{"compound": "CaCuAuGa₂", "space_group": "#129", "method": "ML-r2SCAN", "shear-wave speed c_s [km s⁻¹]": 1.86}
{"compound": "MgFe₂(NO₄)₂", "space_group": "#1", "method": "ML-r2SCAN+U", "asymptotic Curie temperature [K]": -48}